Estimates for ideal, clean interfaces

Task: estimate the surrogate r2SCAN+rVV10 result for YGe3(010) covered by YRh2(100).
Answer: interface separation energy 3.42 J m-2

Task: estimate the surrogate r2SCAN+rVV10 result for Cu(110) covered by HoAs(100).
Answer: interface separation energy 1.9 J m-2

Q: What does surrogate r2SCAN+rVV10 give for P42/mnm CoGa3(111) on P-3m1 BaMg2P2(0001) (remark: this method failed a lab check: work of separation)?
A: The interface separation energy is 1.22 J m-2.

Q: What does surrogate r2SCAN+rVV10 give for P63/mmc Dy(0001) on I4/mmm ZrH2(101)?
A: The interface separation energy is 2.24 J m-2.

Task: estimate the surrogate r2SCAN+rVV10 result for P3121 Se(10-10) on P4mm PbTiO3(100).
Answer: interface separation energy 0.42 J m-2

Task: estimate the surrogate r2SCAN+rVV10 result for wurtzite CuI(10-10) covered by BaMoO4(101).
Answer: interface separation energy 0.37 J m-2

Q: What does surrogate r2SCAN+rVV10 give for MgF2(101) covered by Ca4As2O(101)?
A: The interface separation energy is 0.95 J m-2.

Q: What does surrogate r2SCAN+rVV10 give for CoB(110) covered by Ni3Se2(10-11)?
A: The interface separation energy is 2.21 J m-2.